Machine-learned estimates follow: all values approximate what the named method would give, and none is a calculation or measurement. Some random noise has been added.

The predicted interfacial work of separation for Ni(001) bonded to polar orthorhombic hafnia-type ZrO2(100) with H impurities at 1.4e15 cm⁻² in between (remark: not checked against measurements), using estimated r2SCAN, is 0.46 J/m².
Here the segregation energy (dopant energy at the best interface site minus that inside the semiconductor) for the Ti2In5/Si(001) heterointerface hosting the In_Si substitutional defect (remark: an idealized interface) is given by estimated r2SCAN as about -1.95 eV.
Result for the Cr(110)/baddeleyite-type HfO2(-111) boundary decorated with Ti impurities at 1.1e15 cm⁻² (remark: this method failed a lab check: a work of adhesion's change between two substrates), estimated r2SCAN+rVV10 level, relaxed adhesion energy (work per area to split the interface, minimized over which surface keeps the impurity): 2.40 J/m2.
Estimated pair binding strength (energy by which the neutral pair lies below its separate neutral constituents) for an adsorbed Na atom and the Ag adatom in adjacent positions in the monolayer MoTe2 lattice (estimated HSE06): about 1.12 eV.
If estimated r2SCAN is used for ScB12 (relaxed from COD 1511397) on Si(001) with a single Pt interstitial at the interface (remark: an idealized interface), the resulting segregation energy is -2.3 eV.
In this work, the segregation energy per atom (most stable interface position minus a position inside the semiconductor) for interstitial F at an interface site in the TaN (rock salt)/Ge(111) stack (remark: an idealized interface) at the estimated r2SCAN level is -0.2 eV.
What does estimated HSE06 give for the defect-pair binding energy of one Co atom in an interstitial position next to the N interstitial in SiGe (remark: all defects neutral)? about 1.6 eV.
